# Properties predicted by machine learning

titanium-carbon-oxygen-hydrogen glass (15 at.% Ti, 69 at.% C, 6 at.% O and 10 at.% H, ρ = 2.649 g/cm³)
functional: ML-DFT (r2SCAN)
remark: a learned potential made the glass
total dielectric constant (electronic + ionic): 15.5